# Predictions of a model fitted to DFT

ML-r2SCAN run on LiCaAu5 (I-4m2) finished: free-carrier plasma frequency = 5.10 eV
ML-r2SCAN run on Sc4Fe3Al16 (P4/mmm) finished: free-carrier plasma frequency = 1.98 eV
ML-r2SCAN run on CeRuSiH (P4/nmm) finished: free-carrier plasma frequency = 1.77 eV
ML-r2SCAN run on CoAl2Si2 (P-3m1) finished: free-carrier plasma frequency = 4.79 eV